Machine-learning estimates, not calculations

Within surrogate hybrid DFT (HSE06), a complex of the Cr interstitial and the Cu interstitial in quartz (O₂Si) (P3₂21) is found to have an association energy for neutral defects (positive means attraction) of 1.91 eV.
A complex of substitutional Bi and substitutional Zn in diamond-cubic Ge (Fd3̄m) was studied in ML-estimated hybrid DFT (HSE06), where its association energy for (Bi_Ge-Zn_Ge)′ formed from Bi_Ge• + Zn_Ge′′ (positive means attraction) equals 0.8 eV.